Estimates for ideal, clean interfaces

NbB₂(0001) (P6/mmm)/TaMoN(001) (P4/nmm) was studied in estimated r2SCAN+rVV10, where its W_sep equals 3.12 J/m^2.
Within estimated r2SCAN+rVV10, PdTe₂(0001) (P-3m1)/Al₂O₃(0001) (R-3c) (remark: this method failed a lab check: work of separation) is found to have a W_sep of 0.48 J/m^2.
YIr₂(100) (Fd-3m)/NaMgF₃(010) (Pnma) was studied in estimated r2SCAN+rVV10 (remark: this method failed a lab check: work of separation), where its W_sep equals 1.26 J/m^2.
Within estimated r2SCAN+rVV10, Ir₂Si(001) (Pnma)/MoGe₂(001) (Pnma) is found to have a W_sep of 3.55 J/m^2.
Within estimated r2SCAN+rVV10, YH₂(110) (Fm-3m)/BaAg₅(11-21) (P6/mmm) is found to have a W_sep of 1.53 J/m^2.
Within estimated r2SCAN+rVV10, GaS(0001) (P6₃/mmc)/ZnV₂O₆(001) (C2/m) is found to have a W_sep of 0.2 J/m^2.
Within estimated r2SCAN+rVV10, HoS(100) (Fm-3m)/Sb₂Se₃(100) (Pnma) (remark: this method failed a lab check: work of separation) is found to have a W_sep of 0.94 J/m^2.
P4/mmm MnAl(201) on Pnma Pt3Ge2(101) was studied in estimated r2SCAN+rVV10, where its W_sep equals 3.11 J/m^2.